1. Sr5Se2S3 (Pc): ML-r2SCAN+rVV10 hole effective mass along c 1.08 m_0
2. SrCd3O4 (Pmn21): ML-r2SCAN meta-GGA hole effective mass along c 2.08 m_0
3. Rb3NaTe2 (Ibam): ML-r2SCAN+rVV10 hole effective mass along c 2.82 m_0
4. ScBiS3 (Pcca): ML-r2SCAN meta-GGA hole effective mass along c 1.21 m_0
5. IrCrScO6 (C2/c): ML-r2SCAN+U hole effective mass along c 2.82 m_0
6. BiCaSrSbO6 (P222): ML-r2SCAN meta-GGA hole effective mass along c 1.26 m_0
7. LaMg3P3 (Pnma): ML-r2SCAN meta-GGA hole effective mass along c 0.64 m_0
8. Li2ZrBr6 (P-31m): ML-r2SCAN+rVV10 hole effective mass along c 0.53 m_0
9. GaKS2 (I-42d): ML-r2SCAN meta-GGA hole effective mass along c 0.59 m_0
10. Cu3Y2RbS5 (Cmcm): ML-r2SCAN meta-GGA hole effective mass along c 1.55 m_0
11. GaKSiS4 (I-4): ML-r2SCAN+rVV10 hole effective mass along c 3.8 m_0
12. AsCd2AlSe4 (I-42m): ML-r2SCAN+rVV10 hole effective mass along c 1.72 m_0